Estimates, from a fitted model

# ML-estimated band gap [eV]; ML-estimated thermal conductivity [W/(m K)]; ML-estimated Debye θ [K]; ML-estimated volume per atom [Å³ per atom]
Sr₀.₂₈Nd₀.₇₂NiO₂ | 1.3 2.8 385 12.90
SrCu2Br6 | 2.2 1.0 145 28.6
Xe0.9Be0.1 | 7.7 1.8 79.7 51.3
TiAg₄Te₄ | 1.0 0.49 156 27.6
AgGaIn₄Te₈ | 0.8 0.9 171 33.3
CaGa₂Se₂S₂ | 3.2 1.6 260 23.8
Cu0.8Ag1.2GeTe3 | 0.19 0.70 169 28.5
AlPbBrO₂ | 4.0 1.5 227 19.17